Approximate values from a learned model for materials that may not exist (not simulated directly).

Crystal, Symmetry, Functional, Remark, Predicted volume deformation potential of the band gap aV [eV]
SbP3O9, C2/c, ML-DFT-r2SCAN, -, -1.0
C14H24N6Cs2, P-1, ML-r2SCAN+rVV10, -, 0.5
Zn3Sb2S8, "P-4n2, tetragonal", ML-DFT-r2SCAN, -, -0.7
ordered Sr2Ge0.5Si0.5, "R-3m, rhombohedral", ML-DFT-r2SCAN, -, 1.1
LiLa2HO3, Immm, ML-DFT-r2SCAN, -, 0.3
Sr(OH)2, "P21/c, monoclinic", ML-DFT-r2SCAN, -, -5.0
SrBiGaTiO6, "R3, rhombohedral", ML-r2SCAN+U, -, -0.2
Ba4CaAu2O8, "I4/mmm, tetragonal", ML-DFT-r2SCAN, -, 0.1
Sr2BiPdO6, "C2/m, monoclinic", ML-DFT-r2SCAN, -, -0.1
CaCTeO5, Pbca, ML-DFT-r2SCAN, -, -1.4
AgLuSF2, Cmcm, ML-DFT-r2SCAN, -, -0.8
Rb2PrBiO4, "Cm, monoclinic", ML-DFT-r2SCAN, 4f levels left out, 0.4
BaLaMgRuO6, "Pc, monoclinic", ML-DFT-r2SCAN, -, 1.0
CeB4O6(OH)2Mn, Cc, ML-r2SCAN+U, -, 1.0
H48Pd3PtC16, "P63/mmc, hexagonal", ML-r2SCAN+rVV10, -, 1.1
CaGeSe2, "P21/c, monoclinic", ML-r2SCAN+rVV10, -, 1.6
Ba2VS3F2, "Pnma, orthorhombic", ML-DFT-r2SCAN, -, 0.5
Ba2AlIrO6, "C2/m, monoclinic", ML-DFT-r2SCAN, -, 0.6
Ga7TcSi8O28, "P1, triclinic", ML-DFT-r2SCAN, -, -0.8
YB3O6, "P21/c, monoclinic", ML-DFT-r2SCAN, -, -5.3
Dy3AlO6, "R-3, rhombohedral", ML-DFT-r2SCAN, 4f levels left out, -4.1
BaAl2Te4, "P3, trigonal", ML-r2SCAN+rVV10, -, 1.8
CaGaH5, P21/c, ML-DFT-r2SCAN, -, 0.6
Sr2MnF6, "P21/c, monoclinic", ML-DFT-r2SCAN, -, -1.5
Ag2CrCl4, "C2/c, monoclinic", ML-r2SCAN+U, -, 2.0
Mn5Zn2Co2CO16, "P21/c, monoclinic", ML-r2SCAN+U, -, -0.8
Sr(PF6)F, "P-1, triclinic", ML-DFT-r2SCAN, -, -2.1
Ra3TeS2, "P21/m, monoclinic", ML-r2SCAN+rVV10, -, 1.7
TePS, "Pa-3, cubic", ML-DFT-r2SCAN, -, 1.1
V2Co5S2O22, "Pm, monoclinic", ML-r2SCAN+U, -, 0.1
Ba2La2MgMnO8, "Amm2, orthorhombic", ML-r2SCAN+U, -, -3.0
BaSe2O5, "P-1, triclinic", ML-DFT-r2SCAN, -, 1.0